Task: estimate the ML-r2SCAN result for Na$_2$In$_3$Sb$_5$Se$_5$ [P$\bar{1}$, no. 2].
Answer: bulk elastic modulus 23 GPa

Q: What does ML-r2SCAN give for PdBa(BO3)2 [P-1]?
A: The bulk elastic modulus is 99 GPa.

Q: What does ML-r²SCAN+rVV10 give for La$_4$Au$_2$O [Cmce, no. 64]?
A: The bulk elastic modulus is 68 GPa.

Task: estimate the ML-r2SCAN result for Tl6NiPt [C2/m].
Answer: bulk elastic modulus 39 GPa